Estimates, from a fitted model

For each compound: ML-estimated band gap [electron volts]; ML-estimated shear modulus [GPa]; ML-estimated bulk modulus [gigapascals]; ML-estimated coefficient of thermal conductivity [W/(cm K)]; ML-estimated characteristic Debye temperature [K]
Rb3Y(AsS4)2 is 2.29, 10, 18.6, 0.0090, 190
FeHf(BO₃)₂ is 3.07, 72, 168, 0.062, 530
Cd(ReO₄)₂ is 4.09, 12, 22.9, 0.0234, 190
NiGe(BO₃)₂ is 4.50, 100, 183, 0.100, 740
Pr₀.₉₂Dy₀.₀₈CrO₃ is 3.09, 100, 191, 0.0396, 530
AgP₁₄.₅₅As₀.₄₅ is 1.43, 22, 28.8, 0.0259, 320
K₂HfS₃ is 2.68, 15, 26.6, 0.0162, 220
Cs₈Co₃GeSe₃S₆ is 2.03, 9, 18.9, 0.0057, 150